Calculated results with some random noise added

HfO2 in Pca21, 1NN complex of the N_O substitutional defect with one Mg atom in place of a host Hf atom | approximate HSE06 (remark: the host may rearrange around Mg_Hf–N_O(+5); Mg_Hf–N_O(+5) may not be converged; the host may rearrange around Mg_Hf(0); the host may rearrange around N_O(+5); N_O(+5) may not be converged) | fixed-charge binding energy for Mg_Hf(0) + N_O(+5) → Mg_Hf–N_O(+5) 2.84 eV
wurtzite GaN, V_Ga defect as a nearest neighbour of substitutional Al on the Ga site | approximate HSE06 | transition level above valence band (-1/-2) 1.29 eV